Predictions of a model fitted to DFT for known or invented materials.

Compound, Functional, Remark, W_sep [J/m^2]
"I-42d CuInSe2(110) on Fd-3m Si(100), fit 3", ML-r²SCAN+rVV10, this method failed a lab check, 1.39